A fitted model's guesses for known or invented materials.

MgLa₂S₄ in #62 | ML-r2SCAN meta-GGA | static dielectric constant ε0 13.0
Sr₄Sn₄O₁₁ in #1 | ML-r2SCAN meta-GGA | static dielectric constant ε0 25.0
β-CaCr₂O₄ | ML-r²SCAN+U and HSE06 | static dielectric constant ε0 10.8
NaFeF₃ in #63 | ML-r²SCAN and HSE06 | static dielectric constant ε0 7.7
Gd₂SnO₅ in #15 | ML-r²SCAN and HSE06 | static dielectric constant ε0 17.6
TiPtSeS₃ in #187 | ML-r²SCAN and r²SCAN+rVV10 | static dielectric constant ε0 22.1
Ca₂BeSi₂O₇ in #113 | ML-r2SCAN meta-GGA | static dielectric constant ε0 9.1
HfZr3As8Se24 in P21 | ML-r²SCAN and r²SCAN+rVV10 | static dielectric constant ε0 11.3
Pb₂YUS₆ in #15 | ML-r²SCAN and r²SCAN+rVV10 | static dielectric constant ε0 28.6
Y₂SiTe₂O₉ in #12 | ML-r2SCAN meta-GGA | static dielectric constant ε0 15.2
RuV₂O₇ in #87 | ML-r²SCAN+U | static dielectric constant ε0 23.0
Sc₃Ge₆N₁₁ in #100 | ML-r2SCAN meta-GGA | static dielectric constant ε0 13.2
Sr₂CaTeO₆ in #148 | ML-r²SCAN and HSE06 | static dielectric constant ε0 15.2
Sr₄Zn₃F₁₄ in #189 | ML-r2SCAN meta-GGA | static dielectric constant ε0 11.8
Mg₃ZrPbSe₈ in #1 | ML-HSEsol | static dielectric constant ε0 18.2
Ta₂O₅ in #191 | ML-r2SCAN meta-GGA | static dielectric constant ε0 26.1
Sr₃Si₂P₄N₂O₂₂ in #2 | ML-r2SCAN meta-GGA | static dielectric constant ε0 7.5
VAlSiO₄ in #161 | ML-r2SCAN meta-GGA | static dielectric constant ε0 7.7
Ag₂CdGeTe₂Se₂ in #42 | ML-HSEsol | static dielectric constant ε0 11.8
Zn3Al2S6 in Cm | ML-r²SCAN and r²SCAN+rVV10 | static dielectric constant ε0 8.0
K₄HgAs₂ in #166 | ML-r²SCAN and r²SCAN+rVV10 | static dielectric constant ε0 7.6
LaTlGeTe₃ in #166 | ML-r²SCAN and r²SCAN+rVV10 | static dielectric constant ε0 46.3
CuNb₃O₈ in #14 | ML-r2SCAN meta-GGA | static dielectric constant ε0 38.3
KEuO₂ in #166 | ML-PBEsol+U | static dielectric constant ε0 15.1